Machine-learning estimates, not calculations

cuprite red copper oxide, Br diffusing interstitially, q = -1 | ML-estimated r2SCAN | migration barrier: 0.24 eV
ZnTe (F-43m), As migration by the interstitial mechanism, zinc-blende, charge 0 | ML-predicted r2SCAN | migration barrier: 0.36 eV
diamond-cubic carbon, I diffusing interstitially, q = -1 | ML-predicted HSE06 | migration barrier: 5.43 eV
Y3Al5O12 (Ia-3d), Ca migration by the interstitial mechanism, garnet, charge +2 | ML-estimated HSE06 | migration barrier: 1.1 eV
rhombohedral lithium metatantalate, W diffusing interstitially, q = +4 | estimated r2SCAN | migration barrier: 3.09 eV
β-gallium sesquioxide, diffusion of the P_O-v_O complex, q = -1 | ML-estimated HSE06 | migration barrier: 3.93 eV
elemental silicon, diffusion of the Ni_Si-v_Si complex, q = 0 | surrogate HSE06 | migration barrier: 1.27 eV
SiC (P63mc), I migration by the vacancy mechanism, 4H, on C's site, paired with a vacancy of C, charge -2 | estimated r2SCAN | migration barrier: 4.34 eV
GaP (F-43m), Br migration by the interstitial mechanism, zinc-blende, charge -1 | estimated HSE06 | migration barrier: 0.94 eV
zinc monoselenide, Si diffusing interstitially, q = -2 | surrogate r2SCAN | migration barrier: 1.04 eV
hcp ruthenium, diffusion of Ru-site F via Ru vacancies | estimated r2SCAN | migration barrier: 1.59 eV
rutile titanium(IV) oxide, Fe diffusing interstitially, q = +4 | ML-r2SCAN | migration barrier: 1.44 eV
rhombohedral lanthanum aluminium oxide, Mn diffusing interstitially, q = +1 | ML-predicted HSE06 | migration barrier: 1.3 eV
zinc-blende boron monoarsenide, Si diffusing interstitially, q = +1 | surrogate HSE06 | migration barrier: 1.63 eV
gallium monoarsenide, diffusion of the S_As-v_As complex, q = 0 | surrogate r2SCAN | migration barrier: 2.47 eV
aluminium arsenide, Si diffusing interstitially, q = +1 | ML-predicted r2SCAN | migration barrier: 1.09 eV
rutile tin(IV) oxide, diffusion of the S_O-v_O complex, q = 0 | ML-estimated r2SCAN | migration barrier: 3.11 eV
orthorhombic nickel monosilicide, diffusion of the Ru_Si-v_Si complex | ML-r2SCAN | migration barrier: 1.88 eV
YOF (R-3m), La migration by the vacancy mechanism, rhombohedral, on Y's site, paired with a vacancy of Y, charge -3 | ML-estimated r2SCAN | migration barrier: 3.11 eV
germanium, Hf diffusing interstitially, q = +2 | estimated HSE06 | migration barrier: 1.58 eV
WC-type tantalum(III) nitride, diffusion of the Sn_Ta-v_Ta complex | ML-r2SCAN | migration barrier: 3.64 eV
La2O3 (P-3m1), C migration by the interstitial mechanism, hexagonal, charge 0 | surrogate HSE06 | migration barrier: 1.73 eV
β-trisilicon tetranitride, Zn diffusing interstitially, q = +2 | ML-r2SCAN | migration barrier: 0.05 eV
fluorite-type calcium difluoride, Cr diffusing interstitially, q = +3 | estimated r2SCAN | migration barrier: 2.13 eV